A fitted model's guesses for known or invented materials (not simulated directly):

We ran ML-r²SCAN+rVV10 with HSE06 band edges on the Sr-terminated SrHfO3 (010) (orthorhombic perovskite structure)/Zn (0001) interface and found that its n-type Schottky barrier is 2.36 eV.